Approximate values from a learned model for real and hypothetical materials.

compound	symmetry	method	electronic permittivity by r2SCAN
Mg3Ag10Ge3TeS17	P21/c	ML-r2SCAN	7.1